monolayer MoTe$_{2}$/TiS$_{2}$ by ML-r²SCAN+rVV10 with HSE06 band edges (remark: this method failed a lab check) => n-type SBH 1.42 eV
hexagonal LaBr$_{3}$ (10-10) on cubic GaAs (100) by ML-r²SCAN+rVV10 with HSE06 band edges => valence band lineup (LaBr$_{3}$ measured from GaAs) -2.81 eV
Mg$_{3}$Pd$_{2}$S$_{3}$OF$_{2}$ (P2$_{1}$/c) by ML-HSE06 => estimated bandgap 1.34 eV
PrOBr (P4/nmm), Pr-site Mg by ML-r²SCAN+rVV10 with HSE06 band edges (remark: further charges may be stable; 4f levels left out) => (0/-) thermodynamic transition level above the valence band edge 0.88 eV
amorphous Ga23As17Sb8Se52 by ML-r2SCAN (remark: a learned potential made the glass) => low-frequency dielectric constant 15.0
Tl(0001) on Si2N2O(010) (sinoite structure) by ML-r²SCAN+rVV10 (remark: this method failed a lab check) => work of separation 0.92 J m-2
Cu$_{2}$CdGe$_{4}$S$_{10}$ (I-42d), S-site Sb by ML-r²SCAN with HSE06 band edges (remark: further charges may be stable) => (0/-) thermodynamic transition level above the valence band edge 1.36 eV
Ra3Ca3As4P2 (P-62m) by ML-r²SCAN and r²SCAN+rVV10 => static dielectric constant ε$_{0}$ 12.4
Sc$_{6}$MoO$_{12}$ (0001) (R-3), from the bulk band edges by ML-r2SCAN => ionization potential 6.99 eV
Ba$_{2}$YInO$_{5}$ (Cmc2$_{1}$) by ML-HSE06 => ion-clamped dielectric constant 3.81
Ti3Al4Fe21Ge28 (R-3), (21-34) surface by ML-r²SCAN+rVV10 => vacuum work function 4.53 eV
Cu$_{3}$Sb$_{4}$Te$_{12}$Au (R-3m) by ML-PBEsol => ρ(300 K) 80 micro-ohm cm